Surrogate-model predictions for known or invented materials (not first-principles results).

crystal	symmetry	theory	enthalpy of formation [eV/atom]
Ag1 Se1 Sn1 Te2 Ti3	Im-3, no. 204	ML-r2SCAN	-0.63
Mn(IO3)2	P3	ML-r2SCAN	-0.67